Machine-learning estimates, not calculations

| compound | symmetry | system | method | remark | result |
|---|---|---|---|---|---|
| alpha-quartz SiO2 | P3221 | P on Si's site next to Sb on Si's site | surrogate HSE06 hybrid DFT | - | pairing energy (P_{Si}⁻ + Sb_{Si}⁻ → (P_{Si}-Sb_{Si})²⁻, positive means attraction) 0.7 eV |
| silicon | - | native silicon interstitial complexed with a copper interstitial | ML-predicted HSE06 hybrid DFT | shallow levels aren't counted | charge-state transition level (-/0) referenced to the VBM 0.95 eV |
| alpha-Al2O3 | R-3c | Be on Al's site next to a vacancy of O | ML-predicted HSE06 hybrid DFT | shallow levels aren't counted | charge-state transition level (+/2+) referenced to the VBM 0.41 eV |
| disilicon dinitride oxide | Cmc21 | hydrogen interstitial complexed with a lithium atom occupying a silicon lattice site | ML-predicted HSE06 hybrid DFT | shallow levels aren't counted | charge-state transition level (0/+) referenced to the VBM 0.49 eV |
| baddeleyite-type hafnium oxide | - | lithium interstitial complexed with a potassium interstitial | ML-predicted HSE06 hybrid DFT | shallow levels aren't counted | charge-state transition level (0/2+) referenced to the VBM 5.07 eV |
| 3C-SiC | F-43m | Au on Si's site next to Ni on C's site | surrogate HSE06 hybrid DFT | - | pairing energy (Au_{Si}⁻ + Ni_{C}⁺ → (Au_{Si}-Ni_{C})⁰, positive means attraction) 3.23 eV |
| β-silicon nitride | P63/m | tantalum atom occupying a silicon lattice site complexed with a lutetium atom occupying a silicon lattice site | surrogate HSE06 hybrid DFT | shallow levels aren't counted | charge-state transition level (0/+) referenced to the VBM 0.42 eV |
| zinc-blende boron nitride | - | ruthenium hopping between interstitial positions, neutral | ML-predicted r2SCAN meta-GGA | - | migration barrier 2.13 eV |
| La2O3 | P-3m1 | Lu migration by the vacancy mechanism, hexagonal, on La's site, paired with a vacancy of La, charge -3 | ML-HSE06 hybrid DFT | - | migration barrier 1.93 eV |
| aluminum nitride | - | zinc atom occupying an aluminum lattice site complexed with an arsenic atom occupying a nitrogen lattice site | ML-estimated HSE06 hybrid DFT | - | pairing energy (neutral defects, positive means attraction) 1.63 eV |
| tungstenite (tungsten disulfide) | P63/mmc | molybdenum atom occupying a tungsten lattice site complexed with a boron atom occupying a tungsten lattice site | surrogate HSE06 hybrid DFT | shallow levels aren't counted | charge-state transition level (2-/-) referenced to the VBM 0.67 eV |
| gallium arsenide | - | yttrium atom occupying a gallium lattice site complexed with an arsenic antisite on the gallium site | ML-predicted HSE06 hybrid DFT | - | pairing energy (neutral defects, positive means attraction) 0.2 eV |
| wurtzite beryllium oxide | - | titanium hopping between interstitial positions, +4 charge state | estimated r2SCAN meta-GGA | - | migration barrier 2.46 eV |
| β-gallium oxide | C2/m | lithium interstitial complexed with a niobium atom occupying a gallium lattice site | ML-estimated HSE06 hybrid DFT | - | pairing energy (Nb_{Ga}⁰ + Li_{i}⁺ → (Nb_{Ga}-Li_{i})⁺, positive means attraction) 0.1 eV |
| indium phosphide | - | silicon atom occupying a phosphorus lattice site complexed with a copper atom occupying an indium lattice site | ML-estimated HSE06 hybrid DFT | - | pairing energy (Cu_{In}⁰ + Si_{P}⁻ → (Cu_{In}-Si_{P})⁻, positive means attraction) 0.69 eV |
| rutile SnO2 | P42/mnm | As on Sn's site next to Zn on Sn's site | surrogate HSE06 hybrid DFT | - | pairing energy (As_{Sn}⁺ + Zn_{Sn}⁰ → (As_{Sn}-Zn_{Sn})⁺, positive means attraction) 0.54 eV |
| magnesium oxide | - | beryllium interstitial complexed with an yttrium atom occupying a magnesium lattice site | ML-HSE06 hybrid DFT | - | pairing energy (Fermi level at the valence band maximum, positive means attraction) -0.96 eV |
| monoclinic ZrO2 | P21/c | Cl on O's site next to interstitial Be | ML-estimated HSE06 hybrid DFT | - | pairing energy (Cl_{O}⁻ + Be_{i}⁰ → (Cl_{O}-Be_{i})⁻, positive means attraction) 0.63 eV |
| zinc-blende SiGe | - | lithium interstitial complexed with a fluorine interstitial, ordered alloy phase | ML-HSE06 hybrid DFT | - | pairing energy (Fermi level at the valence band maximum, positive means attraction) -0.04 eV |
| gallium nitride | - | silicon atom occupying a gallium lattice site complexed with a selenium atom occupying a nitrogen lattice site | surrogate HSE06 hybrid DFT | - | pairing energy (Se_{N}⁺ + Si_{Ga}⁺ → (Se_{N}-Si_{Ga})²⁺, positive means attraction) -0.77 eV |
| zinc selenide | - | iron interstitial complexed with a lithium atom occupying a zinc lattice site | surrogate HSE06 hybrid DFT | - | pairing energy (Li_{Zn}⁻ + Fe_{i}²⁺ → (Li_{Zn}-Fe_{i})⁺, positive means attraction) 1.13 eV |
| HfZrO4 | Pc | K on Hf's site next to Si on Zr's site, an ordered alloy | ML-HSE06 hybrid DFT | shallow levels aren't counted | charge-state transition level (-/0) referenced to the VBM 1.15 eV |
| hafnium silicate | I41/amd | tellurium atom occupying an oxygen lattice site complexed with a sodium atom occupying a silicon lattice site | ML-estimated HSE06 hybrid DFT | shallow levels aren't counted | charge-state transition level (3-/-) referenced to the VBM 3.87 eV |
| IGZO | P2/m | native oxygen interstitial complexed with a zinc antisite on the gallium site, ordered alloy phase | ML-predicted HSE06 hybrid DFT | - | pairing energy (neutral defects, positive means attraction) 0.85 eV |